Properties predicted by machine learning for possibly hypothetical materials

We ran ML-r²SCAN on the Ga2 H3 O9 P3(23-50) surface (P63/m, #176) and found that its surface energy is 0.53 J/m².